These calculated values have been blurred a little, so none is exact.

As for a nearest-neighbor N$_{i}$–Ti$_{Hf}$ pair in m-HfO$_{2}$ (remark: Ti_Hf–N_i can rearrange into a lower defect; N_i can rearrange into a lower defect), the binding energy (positive if they attract) (between neutral defects) with approximate DFT-HSE06 comes out at about 0.26 eV.
What does approximate r2SCAN+rVV10 give for the work of separation of a TaB$_{2}$(0001)/PaN(111) junction? about 4.62 J/m².
Our approximate DFT-HSE06 estimate of the segregation energy (from the interior of Si) for Br as an interstitial at the interface of Si on Si0.75Ge0.25(001) (1.66×10¹⁴ per cm²) (remark: the alloy is an ordered stand-in) is -0.05 eV.
Approximate DFT-r2SCAN puts the transition level above valence band (+1/0) for N$_{O}$ in α-Al$_{2}$O$_{3}$ at about 0.83 eV.
